crystal & space group & case & functional & remark & result \\
\hline
tetragonal TiAl(101) deposited on tetragonal MnAl(001) & - & - & ML-r2SCAN+rVV10 & this method failed a lab check & work of separation 3.83 J m⁻² \\
Pt2Cu3Ge & Cmmm & - & ML-r2SCAN & - & estimated energy band gap 0.00 eV \\
junction between InGaSb (In content 50%) and HgCdS (Hg content 50%), coherently strained to (110)-oriented InAs & - & - & ML-HSE06+SOC & this method failed a lab check & electron barrier from In0.5Ga0.5Sb into Hg0.5Cd0.5S -0.97 eV \\
single-layer WSSe (Se side down) in contact with Nb2CS2 & - & - & ML-r2SCAN+rVV10 with HSE06 band edges & this method failed a lab check & Schottky barrier Φn 1.97 eV \\
amorphous Be2Y2O5/Ge & - & - & ML-r2SCAN with hybrid band edges & a learned potential made the glass; this method failed a lab check & CBO (Be2Y2O5 relative to Ge) 3.12 eV \\
Zn2SiO4 (zinc silicate) & Pnma & Li replacing Zn & ML-r2SCAN with HSE06 band edges & further charges may be stable & (0/+) CTL above the VBM 0.09 eV \\
a-Mg11Sb19Se70 & - & - & an ML model of a learned potential & - & mass density 4.68 g/cc \\
amorphous Zr0.8B0.2O1.63N0.18/3C-SiC & - & - & ML-r2SCAN with hybrid band edges & a learned potential made the glass; this method failed a lab check & CBO (Zr0.8B0.2O1.63N0.18 relative to 3C-SiC) 1.79 eV \\
Ba9As4S15 & R3m & - & ML-r2SCAN & - & optical permittivity ε_opt 4.99 \\
HfNi on amorphous ZrO2, with 7 interfacial O atoms per nm² & - & - & ML-r2SCAN & a learned potential made the glass & unrelaxed W_sep 4.03 J m⁻² \\
Rb2KNbO4 & Cmc21 & at 300 K & ML-r2SCAN & - & phonon thermal conductivity of the isotopically pure crystal 0.77 W/(m·K) \\
Ba2V2Fe8NiO20 & C2/c & - & ML-r2SCAN & - & electronic contribution to the dielectric constant from r2SCAN 5.40 \\